formula & symmetry & method & IP [eV] \\
\hline
(102) GaMg$_2$LiTe$_4$ surface & I$\bar{4}$2m, tetragonal & ML-r2SCAN & 5.7 \\
(110) Sn$_3$K$_4$S$_8$ surface & C2/c, monoclinic & ML-r2SCAN & 5.1 \\